ML-r2SCAN+rVV10 predicts that Ba8SnNi3 in R-3m has an E_coh (SOC) of 3.07 eV atom⁻¹.
ML-r2SCAN+rVV10 gives Si16H8F4I2N2O2 in P-1 an E_coh (SOC) of 4.20 eV atom⁻¹.
ML-DFT-r2SCAN predicts that RuAu7Mn4 in P-3m1 has an E_coh (SOC) of 3.89 eV atom⁻¹.
ML-DFT-r2SCAN predicts that Ba2PtAu6Zn in C2/m has an E_coh (SOC) of 3.74 eV atom⁻¹.